Estimated by a model fitted to DFT

Q: What does surrogate r²SCAN+rVV10 give for the PdCoO<sub>2</sub>(0001)/YNi<sub>2</sub>(111) interface?
A: The work of separation is 5 J/m².

Task: estimate the surrogate r²SCAN+rVV10 result for the CaGeN<sub>2</sub>(110)/BaPdS<sub>2</sub>(010) interface.
Answer: work of separation 0.6 J/m²